Values estimated by a neural network for known or invented materials (not first-principles results)

We ran ML-r2SCAN meta-GGA on tetragonal CaRhIrSi2 [I-4m2] and found that its plasma frequency is 4.55 eV.
When orthorhombic Ce2HfO6 [Immm] is calculated with ML-r2SCAN meta-GGA, the mean lattice thermal conductivity with one isotope of each element at 300 K by the Boltzmann equation in r2SCAN is 7.5 W/(m K).
We ran ML-r²SCAN+rVV10 on the (10-14) surface of PbMgS2 [R-3m] and found that its ionization potential is 4.58 eV.
We ran ML-r²SCAN with hybrid band edges on a Ta0.8Si0.2O2.4/4H-SiC stack (remark: a learned potential made the glass; this method failed a lab check) and found that its electron barrier is 0.51 eV.
We ran ML-r2SCAN meta-GGA on orthorhombic Ba3AlP3 [Cmce] (T = 300 K) and found that its isotopically pure lattice thermal conductivity is 1.36 W/(m K).
We ran ML-r2SCAN meta-GGA on Ca10MnZn18Sn9Bi [C2/c] and found that its plasma frequency is 2.07 eV.
We ran ML-r²SCAN+rVV10 with HSE06 band edges on P6_3mc AlN(10-10) contacted by Ccce AuSn4(010) (remark: this method failed a lab check) and found that its electron barrier is 2.76 eV.
We ran ML-HSE06 hybrid DFT on monoclinic UReO6 [Cm] and found that its predicted band gap is 2.00 eV.
We ran ML-r²SCAN+rVV10 on a-SiO2-B2O3-ZrO2 (33.7 mol% ZrO2 and 20.5 mol% B2O3, balance SiO2) (remark: a learned potential made the glass) and found that its Young's modulus is 62 GPa.
When a single magnesium impurity atom in fcc molybdenum is calculated with ML-r2SCAN meta-GGA, the heat of solution from its element is 0.78 eV.
When a crystalline HfAlN2 electrode on Al2O3 is calculated with ML-r2SCAN meta-GGA (remark: a learned potential made the glass; this method failed a lab check), the effective work function is 3.44 eV.
We ran ML-r2SCAN meta-GGA on tetragonal CaFePC [P4/nmm] and found that its energy of formation is -0.42 eV per atom.
We ran ML-HSE06 hybrid DFT on the Si_N defect in hexagonal boron nitride (BN) [P6_3/mmc] (remark: further charges may be stable) and found that its transition level above valence band (0/-1) is 2.95 eV.
When rhombohedral AlGaSe3 [R-3] is calculated with ML-r2SCAN meta-GGA, the electronic permittivity by r2SCAN is 7.85.
When tetragonal Sc5MgZr4 [P4/mmm] is calculated with ML-r2SCAN meta-GGA, the predicted band gap is 0.00 eV.
When a-Ge0.69Sn0.31O2 is calculated with ML-r2SCAN meta-GGA (remark: a learned potential made the glass), the static dielectric constant is 8.6.
We ran ML-r²SCAN+rVV10 on Fm-3m LuS(100) on F-43m ZnSe(100), fit 2 (remark: this method failed a lab check) and found that its work of separation is 1.06 J/m².
We ran ML-r2SCAN meta-GGA on rhombohedral AlTe2P [R3m] and found that its electronic permittivity by r2SCAN is 12.4.
When the Sn_Se defect in orthorhombic ordered CdTe0.25Se0.75 [Pmm2] is calculated with an ML model of the study of a defect (r²SCAN+rVV10, against HSE06's band edges) (remark: further charges may be stable), the defect's formation energy in mid-gap, under the growth that favours it is 1.97 eV.
We ran ML-r²SCAN+U+rVV10, with HSE06's ε∞ on monoclinic YbLuCr4O15 [C2/m] and found that its static permittivity is 8.6.
When a single palladium impurity atom in body-centered cubic columbium is calculated with ML-r2SCAN meta-GGA, the heat of solution from its element is -0.89 eV.
When tetragonal Ta5C4 [I4/mmm] is calculated with ML-r2SCAN meta-GGA, the plasma energy in r2SCAN is 4.57 eV.
We ran ML-r2SCAN meta-GGA on cubic PdGe2 [Pa-3] and found that its energy of formation is -0.09 eV per atom.
We ran ML-r²SCAN+U on Rb2Tl2V2O7 [P-3m1] (at 300 K) and found that its isotopically pure lattice thermal conductivity is 0.83 W/(m K).
We ran ML-r²SCAN+rVV10 with HSE06 band edges on the Cu_Ge defect in monoclinic Ag2HgGeTe2S2 [C2] (remark: further charges may be stable) and found that its transition level above valence band (0/-1) is 0.43 eV.
When orthorhombic Y3Ge6N11 [Pmmn] is calculated with ML-r2SCAN meta-GGA, the bulk modulus is 149 GPa.
When monoclinic TbB3As4O13 [C2/c] is calculated with ML-r²SCAN, quasi-harmonic to first order, the mean linear thermal expansion at 300 K by r2SCAN is 4.2 10⁻⁶/K.
We ran ML-r2SCAN meta-GGA on trigonal FeRu5Si2 [P-3m1] and found that its shear modulus is 127 GPa.
We ran ML-r²SCAN+rVV10 on amorphous As17Ga8Se75 (remark: a learned potential made the glass) and found that its Young's modulus is 15.7 GPa.
We ran ML-r2SCAN meta-GGA on Al5Zn12Cu8Ag6Pt9 [C2/m] and found that its predicted band gap is 0.00 eV.
We ran ML-r2SCAN meta-GGA on triclinic Cs3TmS3 [P-1] and found that its electronic permittivity by r2SCAN is 3.43.
We ran ML-r2SCAN meta-GGA on monoclinic Ta2ZnNp3O12 [C2/m] and found that its energy of formation is -3.17 eV per atom.